These calculated values have been blurred a little, so none is exact

- monoclinic ZrO2, Hf_Zr substitutional defect in the first coordination shell of an interstitial O atom: approximate HSE06 binding energy for E_F pinned at the host's own trapped hole's level 0.31 eV
- monoclinic HfO2, Cu interstitial with Si occupying one Hf site as its nearest neighbour: approximate HSE06 +2/+1 level relative to the VBM 2.8 eV